These calculated values have been blurred a little, so none is exact

1. HfZrO4 [Pc], nearest-neighbour pair of Ti on the Hf sublattice and the Y_Zr substitutional defect, an ordered alloy: approximate HSE06 binding energy (positive if they attract) (Ti_Hf(0) + Y_Zr(-1) → Ti_Hf–Y_Zr(-1)) 0.08 eV
2. α-quartz SiO2, Ge_Si substitutional defect immediately neighbouring the C_O substitutional defect: approximate HSE06 (remark: C_O–Ge_Si can rearrange into a lower defect) neutral-state association energy 0.6 eV
3. diamond (C), 1NN complex of Mg at a site normally held by C with one B atom in place of a host C atom: approximate HSE06 pair binding energy at total charge -2 -1.26 eV
4. zinc-blende GaP, O at a site normally held by P in the first coordination shell of substitutional Te on the P site: approximate HSE06 (remark: the host may rearrange around O_P–Te_P(0)) binding energy for all-neutral constituents 1.7 eV
5. h-BN [P63/mmc], single Si atom replacing B with N substituting for B as its nearest neighbour: approximate HSE06 (remark: the host may rearrange around N_B–Si_B(-1)) charge-conserving binding energy for N_B(0) + Si_B(-1) → N_B–Si_B(-1) 1.25 eV
6. diamond cubic Si [Fd-3m], Ga at a site normally held by Si immediately neighbouring an interstitial Ni atom: approximate HSE06 binding energy at E_F = the valence band's top 0.83 eV
7. polar orthorhombic HfO2, complex of an empty O lattice site and a single C atom replacing O at nearest-neighbour separation: approximate HSE06 energy gain upon C_O(+1) + v_O(+2) → C_O–v_O(+3) 0.29 eV
8. wurtzite GaN, B on Ga's site next to In on Ga's site: approximate HSE06 binding energy in the neutral charge state -0.16 eV
9. zircon-type HfSiO4, nearest-neighbor pair of fluorine on the oxygen site and a F_O substitution: approximate HSE06 energy gain upon F_O(+1) + F_O(+1) → F_O–F_O(+2) -0.1 eV
10. monoclinic ZrO2, Sr occupying one Zr site and a single N atom replacing O on neighbouring sites: approximate HSE06 (remark: N_O–Sr_Zr(0) has rearranged away from the named sites; the host may rearrange around N_O–Sr_Zr(0)) binding energy of the pair in charge state 0 1.38 eV
11. β-Ga2O3 [C2/m], Be on Ga's site next to a vacancy of O: approximate HSE06 fixed-charge binding energy for Be_Ga(-1) + v_O(0) → Be_Ga–v_O(-1) 0.77 eV
12. bixbyite In2O3 [Ia-3], H at an interstitial site next to the W_In substitutional defect: approximate HSE06 equilibrium binding energy at the conduction band's bottom -0.53 eV
13. wurtzite ZnO, nearest-neighbor pair of sodium at a zinc site and gallium on the zinc site: approximate HSE06 (remark: a level of Na_Zn may be missing) complex binding energy, Ga_Zn(+1) + Na_Zn(-1) → Ga_Zn–Na_Zn(0) 0.58 eV
14. 2H-MoS2 [P63/mmc], nearest-neighbor pair of a H atom at an interstitial site and Ti in place of one Mo atom: approximate HSE06 complex binding energy with E_F at the conduction band's bottom 0.57 eV
15. A-type La2O3, 1NN complex of Ge at a site normally held by La with O at an interstitial site: approximate HSE06 (remark: the host may rearrange around O_i(+2)) binding energy associated with Ge_La(+1) + O_i(+2) → Ge_La–O_i(+3) -0.21 eV
16. wurtzite BeO, complex of a vacancy on the Be site and a H_i interstitial: approximate HSE06 defect-pair binding energy for v_Be(-2) + H_i(+1) → v_Be–H_i(-1) 3.75 eV
17. 4H-SiC [P63mc], complex of a single As atom replacing Si and one Sc atom in place of a host Si atom at nearest-neighbour separation: approximate HSE06 binding energy (positive if they attract) (Fermi level at mid-gap) 0.69 eV
18. wurtzite AlN, nearest-neighbour pair of the S_N substitutional defect and B occupying one Al site: approximate HSE06 binding energy of the -1 complex 1.95 eV
19. orthorhombic Si2N2O, V_Si-H_i pair: approximate HSE06 (remark: v_Si(-3) may not be converged; v_Si can rearrange into a lower defect) stabilization energy of the pair in v_Si(-3) + H_i(+1) → v_Si–H_i(-2) 4.95 eV
20. SiGe, ordered as zinc blende (the real alloy is random), P on Ge's site next to P on Si's site: approximate HSE06 (remark: P_Ge–P_Si(+2) can rearrange into a lower defect; P_Ge–P_Si can rearrange into a lower defect; P_Si(+1) can rearrange into a lower defect) binding energy (positive if they attract) (P_Ge(+1) + P_Si(+1) → P_Ge–P_Si(+2)) -0.8 eV
21. zinc-blende GaAs, Be on Ga's site next to interstitial H: approximate HSE06 binding energy for E_F pinned at mid-gap 0.73 eV
22. zircon, ZrSiO4, complex of the La-on-Zr substitution and La substituting for Zr at nearest-neighbour separation: approximate HSE06 binding energy (positive if they attract) (between neutral defects) 0.26 eV
23. β-Si3N4 [P63/m], Al_Si-C_Si complex: approximate HSE06 binding energy for E_F pinned at mid-gap 0.38 eV
24. rutile GeO2, O monovacancy next to the F_O substitutional defect: approximate HSE06 neutral binding energy 0.98 eV